* Ho$_2$GeCl$_2$ [P-3m1, trigonal]: ML-r2SCAN+rVV10 hole effective mass 1.0 mₑ
* KCrTe2 [R3m]: ML-r2SCAN+rVV10 hole effective mass 0.9 mₑ
* CNaKI4O [P21/c]: ML-r2SCAN+rVV10 hole effective mass 2.1 mₑ
* TlTaB$_2$O$_6$ [Pna2$_1$, orthorhombic]: ML-r²SCAN hole effective mass 3 mₑ